Neural-network predictions for real and hypothetical materials:

When BaMg3Zn3Cd7Te14 [P-4] is calculated with ML-r²SCAN+rVV10, the energy of cohesion is 2.73 eV per atom. We ran ML-r²SCAN+rVV10 on Rb2CdBr4 [Pmmn] and found that its energy of cohesion is 2.81 eV per atom. When SrNbAsO6 [P312] is calculated with ML-r2SCAN, the energy of cohesion is 5.59 eV per atom. We ran ML-r2SCAN on Au2Pt2Co2GaF [P-4m2] and found that its energy of cohesion is 4.27 eV per atom. When Sr2Co2GeB7 [P-1] is calculated with ML-r2SCAN, the energy of cohesion is 5.31 eV per atom. When CsTlY2S4 [P-6m2] is calculated with ML-r2SCAN, the energy of cohesion is 4.78 eV per atom. We ran ML-r2SCAN on MgZn2 [Fd-3m] and found that its energy of cohesion is 1.72 eV per atom. We ran ML-r²SCAN+rVV10 on SrSn2As2 [R-3m] and found that its energy of cohesion is 3.66 eV per atom. When B4CO4 [I-4] is calculated with ML-r2SCAN, the energy of cohesion is 6.77 eV per atom. We ran ML-r2SCAN on CsTlCdI4 [P-43n] and found that its energy of cohesion is 2.31 eV per atom. When Li7BiCa2HgTeO12 [C2] is calculated with ML-r2SCAN, the energy of cohesion is 4.12 eV per atom. We ran ML-r2SCAN on Ba2AuAl [R3m] and found that its energy of cohesion is 3.30 eV per atom. We ran ML-r2SCAN on Zr3Ni4Al2 [P-3m1] and found that its energy of cohesion is 5.27 eV per atom. When ScMn2Sn2 [I4/mmm] is calculated with ML-r2SCAN, the energy of cohesion is 3.56 eV per atom. When LaMg2In2 [P4/nmm] is calculated with ML-r2SCAN, the energy of cohesion is 2.83 eV per atom. We ran ML-r²SCAN+rVV10 on Y8CI3S3 [P4/mbm] and found that its energy of cohesion is 5.21 eV per atom. When CaMnZr2O6 [R3] is calculated with ML-r2SCAN, the energy of cohesion is 6.68 eV per atom. When Ni3Pd2Ga8 [Cmmm] is calculated with ML-r2SCAN, the energy of cohesion is 3.83 eV per atom. We ran ML-r²SCAN+rVV10 on Na2La2PaTe6 [C2/m] and found that its energy of cohesion is 4.42 eV per atom. When Sr2Ru7C8 [P42/m] is calculated with ML-r2SCAN, the energy of cohesion is 6.32 eV per atom. When Hg2MnBSe5 [Cmc21] is calculated with ML-r2SCAN, the energy of cohesion is 2.84 eV per atom. We ran ML-r2SCAN on Pd5Mg5Ga2 [P-1] and found that its energy of cohesion is 3.53 eV per atom. We ran ML-r2SCAN on YAgOSe [P4/nmm] and found that its energy of cohesion is 5.23 eV per atom. When HgAl8B14 [P-6m2] is calculated with ML-r2SCAN, the energy of cohesion is 5.06 eV per atom. We ran ML-r2SCAN on In3MgSi4 [R-3m] and found that its energy of cohesion is 3.30 eV per atom. When Hf5BN3 [Cm] is calculated with ML-r2SCAN, the energy of cohesion is 7.35 eV per atom. We ran ML-r2SCAN on Sc4MnSbSe2 [P2/m] and found that its energy of cohesion is 4.55 eV per atom. We ran ML-r2SCAN on Sr2Cu3Al5 [Ibam] and found that its energy of cohesion is 3.58 eV per atom. We ran ML-r²SCAN+rVV10 on Tl8NpSe6 [R-3] and found that its energy of cohesion is 3.32 eV per atom. When Sr3ScInSb4 [C2/m] is calculated with ML-r2SCAN, the energy of cohesion is 3.43 eV per atom. We ran ML-r2SCAN on Zr3Sn2 [Pmma] and found that its energy of cohesion is 5.28 eV per atom. We ran ML-r²SCAN+rVV10 on VBi [P63/mmc] and found that its energy of cohesion is 3.70 eV per atom.